Surrogate-model predictions

Q: What does ML-predicted HSE06 give for substitutional B on the Al sublattice paired with Fe substituting for Al in wurtzite AlN (space group P63mc)?
A: The energy released by the reaction B_Al(+1) + Fe_Al(0) → B_Al–Fe_Al(+1) is 0.32 eV.

Task: estimate the surrogate r2SCAN result for Fe migration by the vacancy mechanism in SiC (space group P63mc) (4H, on Si's site, paired with a vacancy of Si, charge -2).
Answer: hopping barrier for long-range diffusion 3.76 eV